Estimated by a model fitted to DFT

We ran surrogate r2SCAN+rVV10 on P6/mmm HfB2(0001) on Pmc21 AlGaN2(100) [wurtzite (11-20)] (remark: this method failed a lab check: work of separation) and found that its work of separation is 3.68 J m-2.
When the orthorhombic Y3Ge5 (001)/cubic Pd3Sn (100) interface is calculated with surrogate r2SCAN+rVV10, the work of separation is 3.99 J m-2.
We ran surrogate r2SCAN+rVV10 on the cubic PbSe (100)/orthorhombic GeS (100) interface and found that its work of separation is 0.42 J m-2.
When the cubic YZn (100)/bcc Mo (110) interface is calculated with surrogate r2SCAN+rVV10, the work of separation is 3.74 J m-2.
We ran surrogate r2SCAN+rVV10 on Pm-3n Nb3Sn(111) on R-3m Sb2Te3(0001) (remark: this method failed a lab check: work of separation) and found that its work of separation is 2.38 J m-2.
We ran surrogate r2SCAN+rVV10 on the cubic AcH2 (111)/hexagonal Nb3Te4 (10-10) interface and found that its work of separation is 1.31 J m-2.
We ran surrogate r2SCAN+rVV10 on the orthorhombic Ni2Ge (100)/tetragonal TiAl3 (112) interface and found that its work of separation is 3.16 J m-2.
When the orthorhombic ScSi (010)/rhombohedral CsICl2 (01-12) interface is calculated with surrogate r2SCAN+rVV10 (remark: this method failed a lab check: work of separation), the work of separation is 1.79 J m-2.
When the cubic RbGeI3 (110)/cubic TiNiSn (110) interface is calculated with surrogate r2SCAN+rVV10, the work of separation is 1.37 J m-2.
When the tetragonal YSi2 (001)/hexagonal LiPd (0001) interface is calculated with surrogate r2SCAN+rVV10, the work of separation is 3 J m-2.
We ran surrogate r2SCAN+rVV10 on I4/mmm TiH2(112) on Ia-3 Y2O3(110) (remark: this method failed a lab check: work of separation) and found that its work of separation is 1.62 J m-2.
We ran surrogate r2SCAN+rVV10 on P-3m1 HfTe2(0001) on P2/c ZnWO4(010) (remark: this method failed a lab check: work of separation) and found that its work of separation is 0.34 J m-2.
We ran surrogate r2SCAN+rVV10 on Im-3m K(100) on Pm-3m TiRu(111) and found that its work of separation is 1.25 J m-2.
When Imma BaAg2(011) on Fm-3m Ag(111) is calculated with surrogate r2SCAN+rVV10, the work of separation is 1.46 J m-2.
When Fd-3m PrMg2(111) on Fm-3m ThN(111) is calculated with surrogate r2SCAN+rVV10, the work of separation is 2.45 J m-2.
When P63mc BeO(0001)A on R-3m Sr3V2O8(0001) is calculated with surrogate r2SCAN+rVV10, the work of separation is 2.32 J m-2.
We ran surrogate r2SCAN+rVV10 on TiN(001) on CaSnO3(001) (orthorhombic perovskite structure) (remark: this method failed a lab check: a work of adhesion's change between two substrates) and found that its work of separation is 2.03 J m-2.
When the hexagonal Hf5Si3 (0001)/trigonal CaMg2Sb2 (0001) interface is calculated with surrogate r2SCAN+rVV10 (remark: this method failed a lab check: work of separation), the work of separation is 2.47 J m-2.
We ran surrogate r2SCAN+rVV10 on the PbFCl-type LaSF (001)/perovskite CaSnO3 (010) interface and found that its work of separation is 1.33 J m-2.
When P6/mmm VB2(10-11) on Cmcm ZrTe5(010) is calculated with surrogate r2SCAN+rVV10, the work of separation is 0.67 J m-2.
When P213 CoSi(110) on C2/m BiSe2(100) is calculated with surrogate r2SCAN+rVV10 (remark: this method failed a lab check: work of separation), the work of separation is 1.3 J m-2.
When the orthorhombic perovskite NaMgF3 (101)/cubic ZnS (100) interface is calculated with surrogate r2SCAN+rVV10, the work of separation is 0.76 J m-2.
When Cr(110) on Ca-ended CaZrO3(010) (orthorhombic perovskite structure) is calculated with surrogate r2SCAN+rVV10 (remark: this method failed a lab check: a work of adhesion's change between two substrates), the work of separation is 1.3 J m-2.
When C2/m Al2O3(100) on Fm-3m Na2Se(111) is calculated with surrogate r2SCAN+rVV10, the work of separation is 0.32 J m-2.